Estimated by a model fitted to DFT

Within estimated r2SCAN+rVV10, P4/nmm CaHBr(001) on Fm-3m Rb2Se(110) is found to have a work of separation of 0.18 J/m².